Estimates, from a fitted model

For each compound: ML-estimated formation enthalpy [eV/atom]; ML-estimated volume per atom [Å³]; ML-estimated compression modulus [GPa]; ML-estimated thermal conductivity λ [W m⁻¹ K⁻¹]; ML-estimated polycrystalline Young's modulus [GPa]
KC₃, 0.11 18.74 27 12.8 31.8
AlS, -1.2 20.9 32 11.6 53
SiPtO, -1.5 12.96 230 12.7 248
HfFe, -0.29 15.66 160 57 239
Nd₃Ge₂S₈Br (C2/c), -1.6 23.5 51 0.94 64
EuGdAsP, -1.5 25.5 63 2.24 94
V5Sn3, -0.18 16.74 120 5.7 152
Al2V3H3Te9, -0.43 23.7 30 1.79 43.2